Estimated by a model fitted to DFT

| Compound | Functional | Remark | Interfacial work of separation [J/m²] |
|---|---|---|---|
| TiSi(001) [Pnma] deposited on CaCrO4(100) [I41/amd] | ML-r²SCAN+rVV10 | this method failed a lab check: work of separation | 1.58 |